Estimated by a model fitted to DFT

ML-estimated HSE gives As on N's site next to Si on N's site in wurtzite AlN (space group P63mc) (remark: shallow levels aren't counted) an acceptor level (0/-) above Ev of 2.94 eV.

ML-HSE predicts that the H–Mg complex (H_i–Mg_Ce) in ceria (CeO2) (remark: shallow levels aren't counted) has a transition level (+/-) above Ev of 0.97 eV.

surrogate HSE gives calcium at the titanium position paired with potassium at the titanium position in rutile titanium dioxide (space group P42/mnm, #136) (remark: shallow levels aren't counted) a transition level (3-/5-) above Ev of 1.46 eV.

ML-predicted HSE gives the La–C complex (La_Ga–C_Ga) in hexagonal GaN (remark: shallow levels aren't counted) a donor level (+/0) above Ev of 3.03 eV.